Approximate values: calculated results with some random noise added.

The GB segregation energy E_seg per defect for a 3-fold supercell of the Σ3(112) molybdenum grain boundary containing sulfur in interstice 1 and oxygen in interstice 2, according to approximate r2SCAN (Ansatz, on a learned potential's structure, mesh ang: 32), is -0.61 eV.
We consider the Co Σ3(111) GB with N substituting for Co at the tight site in a 4× supercell, for which the approximate r2SCAN (Ansatz, grain ang: 14, mesh ang: 32, relaxed ang: 9) GB segregation energy E_seg per defect is about 0.82 eV.
Evaluating the GB segregation energy E_seg per defect for Mo Σ3(112) with O_i at GB site 3 with approximate DFT-r2SCAN gives about -1.59 eV.
As for the second variant of the Σ7(123) boundary in molybdenum with one carbon atom in interstice 1 and another substituting for the host atom at the crowded site, the GB segregation energy E_seg per defect with approximate DFT-r2SCAN comes out at about -2.4 eV.
Note on a Σ3(110) twist grain boundary in Cu with S substituted at the loose site: GB segregation energy E_seg per defect with approximate DFT-r2SCAN is about -0.21 eV.
If you need the GB segregation energy E_seg per defect for a (10-11) grain boundary in Ru with C in hole 1, in a 3-fold cell, approximate DFT-r2SCAN gives -0.28 eV.
